These calculated values have been blurred a little, so none is exact

[approximate hybrid DFT (HSE06)] hafnium oxide HfO₂ (space group Pca2₁, No. 29), N_O-N_O complex: binding energy (positive if they attract) (Fermi level at mid-gap) = -0.07 eV